Surrogate-model predictions for real and hypothetical materials (not simulated directly)

| Compound | Space group | Functional | Result |
|---|---|---|---|
| Gd/AlP (110) contact | - | ML-r²SCAN | interfacial energy γ -2.1 J m⁻² |
| CsSn2I5 | I4/mcm, tetragonal | ML-HSE06 | estimated electronic band gap 2.3 eV |
| CuTi6N3S6 | P31m, trigonal | ML-r²SCAN | incompressibility 101 GPa |
| Ba5RuO6 | C2/m, monoclinic | ML-r²SCAN | estimated electronic band gap 1.0 eV |